Estimated by a model fitted to DFT

## GaN (P63mc), As migration by the vacancy mechanism, wurtzite, on N's site, paired with a vacancy of N, charge +3
estimated hybrid DFT (HSE06) results
migration barrier: 3.27 eV

## diamond cubic Si (Fd-3m), Mg on Si's site next to Sb on Si's site
surrogate hybrid DFT (HSE06) results
association energy (Mg_Si^{-} + Sb_Si^{+} → (Mg_Si-Sb_Si)^{0}, isolated defects minus complex): 0.91 eV

## monoclinic HfO2 (P2_1/c), aluminum-nitrogen pair (Al_Hf–N_i)
estimated hybrid DFT (HSE06) results
remark: shallow levels aren't counted
(2+/4+) transition level above the valence band: 0.43 eV

## h-BN (P6_3/mmc), oxygen-zirconium pair (O_N–Zr_B)
estimated hybrid DFT (HSE06) results
association energy (neutral pair from neutral constituents, isolated defects minus complex): 3.56 eV

## wurtzite AlN, yttrium-potassium pair (Y_Al–K_i)
ML-estimated hybrid DFT (HSE06) results
association energy (Y_Al^{0} + K_i^{+} → (Y_Al-K_i)^{+}, isolated defects minus complex): 0.17 eV

## alpha-Al2O3 (R-3c), iron-potassium pair (Fe_Al–K_i)
ML-predicted hybrid DFT (HSE06) results
remark: shallow levels aren't counted
(−/0) acceptor level above the valence band: 6.8 eV

## 4H-SiC, scandium-zinc pair (Sc_Si–Zn_Si)
ML-hybrid DFT (HSE06) results
association energy (Sc_Si^{0} + Zn_Si^{0} → (Sc_Si-Zn_Si)^{0}, isolated defects minus complex): 0.36 eV

## alpha-quartz GeO2, tin-fluorine pair (Sn_Ge–F_i)
estimated hybrid DFT (HSE06) results
association energy (EF at the CBM, isolated defects minus complex): 0.33 eV

## zinc-blende GaAs (F-43m), sodium-hydrogen pair (Na_Ga–H_i)
ML-estimated hybrid DFT (HSE06) results
association energy (neutral pair from neutral constituents, isolated defects minus complex): 2.32 eV

## periclase (MgO), carbon-nitrogen pair (C_O–N_O)
ML-hybrid DFT (HSE06) results
association energy (C_O^{3+} + N_O^{0} → (C_O-N_O)^{3+}, isolated defects minus complex): 3.63 eV

## CaF2 (Fm-3m), B on Ca's site next to Zn on Ca's site
ML-hybrid DFT (HSE06) results
association energy (B_Ca^{-} + Zn_Ca^{0} → (B_Ca-Zn_Ca)^{-}, isolated defects minus complex): 1.56 eV

## quartz (SiO2) (P3_221), bromine-niobium pair (Br_O–Nb_Si)
ML-estimated hybrid DFT (HSE06) results
association energy (neutral pair from neutral constituents, isolated defects minus complex): 2.35 eV

## InGaZnO4 (P2/m), Ag on Ga's site next to Be on Ga's site, an ordered alloy
surrogate hybrid DFT (HSE06) results
association energy (Ag_Ga^{-} + Be_Ga^{-} → (Ag_Ga-Be_Ga)^{2-}, isolated defects minus complex): 0.06 eV

## ZrHfO4 (Pc), carbon-nitrogen pair (C_O–N_i), alloy with ordered site occupancy
surrogate hybrid DFT (HSE06) results
remark: shallow levels aren't counted
(−/0) acceptor level above the valence band: 3.56 eV

## monoclinic ZrO2 (P2_1/c), tungsten-yttrium pair (W_Zr–Y_Zr)
surrogate hybrid DFT (HSE06) results
association energy (EF at the CBM, isolated defects minus complex): -0.12 eV

## zinc-blende BAs, tin-copper pair (Sn_B–Cu_i)
surrogate hybrid DFT (HSE06) results
association energy (neutral pair from neutral constituents, isolated defects minus complex): 0.88 eV

## Si2N2O (Cmc21), S on N's site next to a vacancy of N
ML-predicted hybrid DFT (HSE06) results
association energy (neutral pair from neutral constituents, isolated defects minus complex): 3.44 eV

## cubic Sc2O3, silver-vacancy pair (Ag_Sc–V_O)
ML-hybrid DFT (HSE06) results
association energy (Ag_Sc^{0} + V_O^{2+} → (Ag_Sc-V_O)^{2+}, isolated defects minus complex): 0.95 eV

## Ge-I, carbon-copper pair (C_i–Cu_i)
ML-estimated hybrid DFT (HSE06) results
association energy (C_i^{-} + Cu_i^{+} → (C_i-Cu_i)^{0}, isolated defects minus complex): 0.99 eV

## B4 ZnO, sodium-sodium pair (Na_Zn–Na_Zn)
estimated hybrid DFT (HSE06) results
association energy (neutral pair from neutral constituents, isolated defects minus complex): -0.07 eV

## zinc-blende GaSb, vacancy-assisted diffusion of substitutional lutetium on gallium sites, q=-3
estimated DFT (r2SCAN) results
migration barrier: 2.04 eV

## beta-Ga2O3, phosphorus-lithium pair (P_O–Li_i)
ML-hybrid DFT (HSE06) results
remark: shallow levels aren't counted
(0/2+) transition level above the valence band: 2.28 eV

## diamond (C), oxygen-carbon pair (O_C–C_i)
ML-estimated hybrid DFT (HSE06) results
association energy (EF at the VBM, isolated defects minus complex): 3.48 eV

## zinc-blende ZnS, germanium-titanium pair (Ge_Zn–Ti_Zn)
surrogate hybrid DFT (HSE06) results
association energy (Ge_Zn^{+} + Ti_Zn^{+} → (Ge_Zn-Ti_Zn)^{2+}, isolated defects minus complex): 0.22 eV

## bcc W, vacancy-assisted diffusion of substitutional iron on tungsten sites
ML-estimated DFT (r2SCAN) results
migration barrier: 1.9 eV

## hexagonal La2O3 (P-3m1), silicon-zinc pair (Si_La–Zn_La)
estimated hybrid DFT (HSE06) results
association energy (Si_La^{+} + Zn_La^{0} → (Si_La-Zn_La)^{+}, isolated defects minus complex): 0.48 eV

## rutile SnO2 (P42/mnm), Li on Sn's site next to Sb on Sn's site
ML-predicted hybrid DFT (HSE06) results
association energy (EF at the CBM, isolated defects minus complex): 1.42 eV

## rhombohedral AlLaO3, migration of the iron interstitial, q=+1
ML-estimated DFT (r2SCAN) results
migration barrier: 1.8 eV

## HfSiO4 (I4_1/amd), niobium-silicon pair (Nb_Hf–Si_O)
ML-predicted hybrid DFT (HSE06) results
remark: shallow levels aren't counted
(4+/5+) transition level above the valence band: 1.84 eV

## rutile TiO2 (P4_2/mnm), vacancy-titanium pair (V_O–Ti_i)
estimated hybrid DFT (HSE06) results
remark: shallow levels aren't counted
(0/+) donor level above the valence band: 3.29 eV